These calculated values have been blurred a little, so none is exact

approximate HSE06 hybrid DFT predicts that the (Ga_{Al} + V_{Al}) complex in 2H-AlN (remark: Ga_Al–v_Al can rearrange into a lower defect) has an ε(0/-1) − E_v of 2.1 eV.
approximate HSE06 hybrid DFT predicts that the (H_{i} + H_{i}) complex in monoclinic HfO2 has a binding energy (positive means attraction) for neutral pair from neutral constituents of 4 eV.
approximate HSE06 hybrid DFT predicts that F on O's site next to Ti on Al's site in α-Al2O3 (space group R-3c) has a binding energy (positive means attraction) for (F_{O}-Ti_{Al}) (q = +2) from F_{O} (q = +1) + Ti_{Al} (q = +1) of -0.41 eV.
approximate HSE06 hybrid DFT predicts that S on P's site next to a vacancy of P in zinc-blende GaP (space group F-43m) (remark: S_P–v_P can rearrange into a lower defect; v_P can rearrange into a lower defect) has a binding energy (positive means attraction) for (S_{P}-V_{P}) (q = +2) from S_{P} (q = +1) + V_{P} (q = +1) of -0.32 eV.
approximate HSE06 hybrid DFT predicts that a vacancy of O next to a vacancy of Zr in monoclinic ZrO2 (space group P21/c) (remark: the host may rearrange around v_O–v_Zr(+1); the host may rearrange around v_O–v_Zr(0)) has an ε(+1/0) − E_v of 2 eV.
approximate HSE06 hybrid DFT predicts that the (N_{O} + N_{O}) complex in zircon (ZrSiO4) has a binding energy (positive means attraction) for Fermi level at the host's own trapped electron's level of -0.65 eV.
approximate HSE06 hybrid DFT predicts that C on O's site next to Sc on Hf's site in HfZrO4 (space group Pc) (an ordered alloy) has an E_c − ε(+2/+1) of 2.23 eV.
approximate HSE06 hybrid DFT gives the (O_{S} + Re_{Mo}) complex in 2H-MoS2 (remark: at or just beyond a band edge in HSE06) an ε(0/-1) − E_v of 1.27 eV.
approximate r2SCAN meta-GGA predicts that migration of the N_{O}–V_{O} pair in rhombohedral AlLaO3 (space group #167) (+1 charge state) has a 3D migration barrier of 1.7 eV.
approximate HSE06 hybrid DFT gives the (N_{Si} + O_{i}) complex in diamond cubic Si (space group #227) an ε(+1/0) − E_v of 0.48 eV.
approximate HSE06 hybrid DFT predicts that the (In_{Zn} + Sn_{Zn}) complex in wurtzite ZnO (space group #186) has an ε(+2/+1) − E_v of 2.14 eV.
approximate HSE06 hybrid DFT gives the (F_{C} + V_{C}) complex in 4H-SiC a binding energy (positive means attraction) for E_F at midgap of 1.48 eV.
approximate HSE06 hybrid DFT predicts that the (V_{La} + H_{i}) complex in hexagonal La2O3 (remark: the host may rearrange around v_La–H_i(0)) has an ε(0/-2) − E_v of 1.39 eV.
approximate r2SCAN meta-GGA predicts that P diffusing interstitially in α-quartz SiO2 (space group #154) (-1 charge state) has a migration energy along [0 0 1] of 1.86 eV.
approximate r2SCAN meta-GGA gives Sb diffusing interstitially in ordered crystalline ZnGaInO4 (space group #10) (+3 charge state) (remark: In r2SCAN a form with the displaced host atom further from the guest, or the host further rearranged, lies up to 0.3 eV below the lowest compact form) a migration energy along [0 1 0] of 1.72 eV.
approximate HSE06 hybrid DFT gives the (F_{O} + V_{O}) complex in cubic Y2O3 a binding energy (positive means attraction) for (F_{O}-V_{O}) (q = 0) from F_{O} (q = 0) + V_{O} (q = 0) of 0.49 eV.